# Properties predicted by machine learning for known or invented materials (not calculations)

When tetragonal copper aluminum diselenide (110) grown on tetragonal CdZnTe2 (001) [zincblende (100)] is calculated with ML-r²SCAN+rVV10 (remark: this method failed a lab check), the ideal work of separation (W_sep) is 0.4 J m-2.
We ran ML-r²SCAN+rVV10 on cubic barium selenide (100) grown on tetragonal copper indium diselenide (110) (remark: this method failed a lab check) and found that its ideal work of separation (W_sep) is 0.5 J m-2.
We ran ML-r²SCAN+rVV10 on tetragonal zirconium trialuminide (101) grown on orthorhombic copper monotelluride (001) (remark: this method failed a lab check) and found that its ideal work of separation (W_sep) is 1.1 J m-2.
We ran ML-r²SCAN+rVV10 on trigonal Ge2As2Te5 (0001) grown on tetragonal BaCu2O2 (001) (remark: this method failed a lab check) and found that its ideal work of separation (W_sep) is 0.7 J m-2.